Learned estimates of DFT results for known or invented materials (not calculations):

| compound | symmetry | case | theory | surface energy σ [J/m2] |
|---|---|---|---|---|
| Hf3Al2 | P42/mnm | (110) surface | ML-r²SCAN | 2.05 |
| Ag5SrSe4 (103) | Immm, #71 | - | ML-r²SCAN | 0.32 |